Estimates, from a fitted model

compound | ML-estimated forbidden gap [eV]
Co0.08Sn0.92O2 = 3.58
Ca0.9Y0.1O = 6.59
germanium antimonide = 0.63
K4MoSe2O10 = 3.75
MnSe0.08O1.92 = 1.65
Rb2SnWO6 = 3.50
Ag2Pd0.9Cu0.1I4 (P4/ncc) = 1.24
Si3N3.97O0.03 = 5.27
Rb3B6BrO10 = 6.43
SrS1.3O0.7 = 2.57
Cs0.95K0.05Cl (Pm-3m, cubic) = 8.11
K2NiP2O7 = 4.74
ZnGa2S3.8Te0.2 = 3.35
Ba3Sn1.5Bi1.5Se8 = 1.33
Sn(GaO2)2 (Fd-3m, cubic) = 3.37
Cd3PCl2.97O0.03 = 2.75